monolayer MoS2 on Bi(0001) was studied in ML-r2SCAN+rVV10, where its unrelaxed W$_{sep}$ equals 0.30 J/m². Within ML-r2SCAN+rVV10, the rhodium ditelluride–1L lead iodide interface is found to have an unrelaxed W$_{sep}$ of 0.21 J/m². Within ML-r2SCAN+rVV10, the palladium ditelluride–1L molybdenum diselenide interface is found to have an unrelaxed W$_{sep}$ of 0.29 J/m². the zinc(10$\bar{1}$0)–1L platinum ditelluride interface was studied in ML-r2SCAN+rVV10, where its unrelaxed W$_{sep}$ equals 0.53 J/m². Within ML-r2SCAN+rVV10, the palladium(100)–1L tin monosulfide interface is found to have an unrelaxed W$_{sep}$ of 2.48 J/m². Within ML-r2SCAN+rVV10, the copper(110)–1L bismuth selenide interface is found to have an unrelaxed W$_{sep}$ of 1.64 J/m². monolayer h-BN on NiSi2(110) was studied in ML-r2SCAN+rVV10, where its unrelaxed W$_{sep}$ equals 0.32 J/m². the silver(111)–1L zirconium disulfide interface was studied in ML-r2SCAN+rVV10, where its unrelaxed W$_{sep}$ equals 0.85 J/m². Within ML-r2SCAN+rVV10, the nickel(111)–1L indium monoselenide interface is found to have an unrelaxed W$_{sep}$ of 1.01 J/m². Within ML-r2SCAN+rVV10, monolayer Bi2Se3 on TaC(100) is found to have an unrelaxed W$_{sep}$ of 0.73 J/m². Within ML-r2SCAN+rVV10, the zirconium nitride (100)–1L WSi$_2$N$_4$ interface is found to have an unrelaxed W$_{sep}$ of 0.61 J/m². the bismuth(01$\bar{1}$2)–1L gallium selenide interface was studied in ML-r2SCAN+rVV10, where its unrelaxed W$_{sep}$ equals 0.28 J/m².